Neural-network predictions for known or invented materials (not simulated directly)

At the ML-r²SCAN+rVV10 level, amorphous Si38Zr34N28 at 2.346 g/cm³ (remark: a learned potential made the glass) shows a Young's modulus of 147 GPa.